ML estimates (not simulated directly)

Compound  Symmetry  Functional  Shear modulus [GPa]
Ti₂Cr₄Ge₅  Ibam  ML-DFT (r2SCAN)  82